Neural-network predictions (not first-principles results)

| compound | space group | system | method | surface formation energy [J/m²] |
|---|---|---|---|---|
| trigonal Ge₂InSb₂Se₄Tl₃ (011̄2) surface | P3̄m1 | - | ML-r²SCAN | 0.3 |
| tetragonal ordered Mg₀.₅Cd₀.₅SnSb₂ (121) surface | I4̄ | - | ML-r²SCAN | 0.5 |
| orthorhombic Cl₅Rb₂Tb (010) surface | Pnma | - | ML-r²SCAN | 0.2 |
| Ag2Y2WO7 | Cc | (110) surface | ML-r2SCAN+rVV10 | 1.1 |
| HgZnSnS4 | I-4 | (100) surface | ML-r²SCAN | 0.4 |
| Hf2MgAl | Pn-3m | (111) surface | ML-r²SCAN | 1.6 |
| tetragonal AuFe₂Ni (201) surface | P4/mmm | - | ML-r²SCAN | 1.8 |
| monoclinic CuIr₂La₂ (110) surface | C2/c | - | ML-r²SCAN | 1.1 |